Output of a DFT surrogate for materials that may not exist (not simulated directly).

[ML-r2SCAN] Mn4TiAl2 (R-3m), (11-20) face: E_ads(N) from r2SCAN = -1.94 eV
[ML-r2SCAN+rVV10] 1L-α-In2Se3 (octahedral In down)/W (110): W_ad (unrelaxed) = 5.17 J m⁻²
[ML-r2SCAN+rVV10] amorphous Al48Te11Se33S8 (remark: a learned potential made the glass): density = 3.77 g/cm³
[ML-r2SCAN+rVV10 with HSE06 band edges] V8N (100)/Sr3Ti2O7 (001) Schottky contact (remark: this method failed a lab check): n-type SBH = -0.06 eV
[ML-r2SCAN+rVV10] Sn11H20Se2O (P21): hole mass = 1.67 m0
[ML-r2SCAN+rVV10] TiB (001) on MgNb2O6 (110) (remark: this method failed a lab check): interface separation energy = 2.60 J m⁻²
[ML-r2SCAN+rVV10 with HSE06 band edges] Sr2GaSiAs (P21/m), Ga_{Sr} defect (remark: further charges may be stable): (+1/0) charge transition level above the VBM = 0.31 eV
[ML-HSE06 + spin-orbit coupling] interface of In0.1875Ga0.8125As0.6875Sb0.3125 with HgMgSe (12.5% Hg), strained to GaSb (001) (remark: this method failed a lab check): band offset VBM(In0.1875Ga0.8125As0.6875Sb0.3125) − VBM(Hg0.125Mg0.875Se) = 1.71 eV
[ML-r2SCAN+rVV10] a-Zr18Si15.3O66.7 (remark: a learned potential made the glass): energy of formation ΔE_f = -3.30 eV per atom
[ML-r2SCAN] Pd3Pb/ZnS (110) metal-semiconductor junction: specific interface energy γ_i = 0.98 J m⁻²
[ML-r2SCAN] WZr on a-ZrO2 (remark: a learned potential made the glass): W_sep (unrelaxed) = 3.81 J m⁻²
[ML-r2SCAN] a-SiO2/(Ti,Ho)O_x/a-HfO2 (Ti:Ho = 75:25 in the interlayer) (remark: a learned potential made the glass; this method failed a lab check; the HfO2 is largely crystalline): V_t shift = -0.111 V
[ML-r2SCAN+rVV10 with HSE06 band edges] CuZn (110) bonded to BeO (10−10): n-type SBH = 5.27 eV
[ML-r2SCAN] amorphous Co66Fe27B7 (remark: a learned potential made the glass): density = 8.35 g/cm³
[ML-r2SCAN] Ti2Co7 (Fmmm): electrical resistivity at 300 K = 44.1 micro-ohm cm
[ML-r2SCAN with HSE06 band edges] Mg2SiSb2Te (I-4m2), V_{Sb} defect, in the growth that favours it most (remark: further charges may be stable): formation energy (E_F = E_g/2) = 2.30 eV
[ML-r2SCAN] Gd2Y2SbC4 (Pc), (230) face: surface energy σ = 0.99 J m⁻²
[ML-r2SCAN] PdB2O4 (I-42d), (103) face: surface energy σ = 1.25 J m⁻²
[ML-r2SCAN+rVV10] a-Sn11.8Al10.4Si9.3Ga4.3O64.2 (remark: a learned potential made the glass): density = 4.38 g/cm³
[ML-r2SCAN+rVV10] BP (110) on K2HgO2 (001) (remark: this method failed a lab check): interface separation energy = 0.29 J m⁻²
[ML-r2SCAN+rVV10] FrCrP2S7 (C2): hole mass = 5.5 m0
[ML-r2SCAN, quasi-harmonic to first order] Pt2PbS6 (P42/mnm): direction-averaged linear expansion coefficient α_L(300 K) computed with the r2SCAN functional = 7.1 ppm/°C
[ML-r2SCAN+U+rVV10] CsRb2MnNi2Cl9 (Cm): electron band mass = 8.6 m0
[ML-r2SCAN, quasi-harmonic to first order] Ta4CIr (P21/c): direction-averaged linear expansion coefficient α_L(300 K) computed with the r2SCAN functional = 5.5 ppm/°C
[ML-r2SCAN+rVV10] Ca2ZnAsP (P21/m), (30-1) face, from the bulk band edges: E_vac − E_VBM = 3.61 eV
[ML-r2SCAN+rVV10] stack of two NaRe2O4H7 monolayers (remark: this method failed a lab check): separation work = 0.500 J m⁻²
[ML-r2SCAN+rVV10] Cs2RbAg3P2 (R-3m): estimated bandgap = 1.52 eV
[ML-HSE06] Ca10Nb3Co2O22 (P3), Mn_{Ca} defect (remark: further charges may be stable): (+1/0) charge transition level above the VBM = 1.60 eV
[ML-r2SCAN] FeRh2AlGe (P4/nmm): ω_p = 3.64 eV
[ML-r2SCAN+rVV10 with HSE06 band edges] Fm-3m Au(100) on Pm-3m Sr3BiN(110) (remark: this method failed a lab check): n-type SBH = 0.80 eV
[ML-r2SCAN+rVV10] W3MoSe6O2 (Cm) (remark: without LO-TO splitting): highest Γ-point phonon frequency = 574 cm-1
[ML-r2SCAN] amorphous arsenic-antimony-tellurium (14 at.% As, 22 at.% Sb and 64 at.% Te) (remark: a learned potential made the glass): ε(0) = 39.6